Properties predicted by machine learning (not first-principles results):

BaSi7P10 (space group P1), substitutional As impurity at the Si site (AsSi) / ML-r2SCAN with HSE06 band edges (remark: further charges may be stable) / transition level above valence band (+1/0) 1.15 eV